Formula & Method & Valence offset (film less substrate) [eV] \\
\hline
SrMoO$_4$ (112) [I4$_1$/a] with an Al$_2$O$_3$ (0001) [R-3c] overlayer & ML-r²SCAN+rVV10 with HSE06 band edges & 0.93 \\
P63mc BeO(10-10) on I-42d MgSiAs2(001) & ML-r²SCAN+rVV10 with HSE06 band edges & -4.07 \\
TiO$_2$ (100) [P4$_2$/mnm] with a CaZn$_2$P$_2$ (0001) [P-3m1] overlayer & ML-r²SCAN+rVV10 with HSE06 band edges & 3.01 \\
Pnma CaZrO3(010) on Fd-3m Si(100) & ML-r²SCAN+rVV10 with HSE06 band edges & -3.72 \\
I-4 ZnIn2Se4(100) on I-42d ZnCN2(110) & ML-r²SCAN+rVV10 with HSE06 band edges & 0.51 \\
Cmcm BaPdS2(110) on R-3m Sb2Te3(0001) & ML-r²SCAN+rVV10 with HSE06 band edges & -0.15 \\
ZnGa$_2$O$_4$ (100) [Fd-3m] with a LaVO$_4$ (011) [P2$_1$/c] overlayer, fit 2 & ML-r²SCAN+rVV10 with HSE06 band edges & 0.06 \\
MoO$_3$ (100) [Pnma] with a KAs (001) [P2$_1$2$_1$2$_1$] overlayer & ML-r²SCAN+rVV10 with HSE06 band edges & 2.79 \\
AlAs (110) [F-43m] with a Sr$_4$As$_2$O (001) [I4/mmm] overlayer & ML-r²SCAN+rVV10 with HSE06 band edges & 0.50 \\
Zn$_2$V$_2$O$_7$ (110) [C2/m] with a Cu$_3$TaSe$_4$ (100) [P-43m] overlayer & ML-r²SCAN+rVV10 with HSE06 band edges & 2.61 \\
Bi$_2$In$_4$S$_9$ (100) [P2$_1$/m] with a Si$_2$N$_2$O (110) [Cmc2$_1$] overlayer & ML-r²SCAN+rVV10 with HSE06 band edges & -0.16 \\
AlAsO$_4$ (01-12) [P3$_1$21] with a Na$_3$P (0001) [P6$_3$/mmc] overlayer & ML-r²SCAN+rVV10 with HSE06 band edges & 4.52 \\
Ba$_2$ZrO$_4$ (110) [I4/mmm] with a TiS$_2$ (0001) [P-3m1] overlayer & ML-r²SCAN+rVV10 with HSE06 band edges & 0.80 \\
MgO (100) [Fm-3m] with an AlInP$_2$ (001) [P-4m2] [zincblende (100)] overlayer & ML-r²SCAN+rVV10 with HSE06 band edges & 2.20 \\
YPO$_4$ (100) [I4$_1$/amd] with a Bi$_2$S$_3$ (100) [Pnma] overlayer & ML-r²SCAN+rVV10 with HSE06 band edges & 2.35 \\
ZnO (0001)B [P6$_3$mc] with a RbI (100) [Fm-3m] overlayer, fit 2 & ML-r²SCAN+rVV10 with HSE06 band edges & -0.32 \\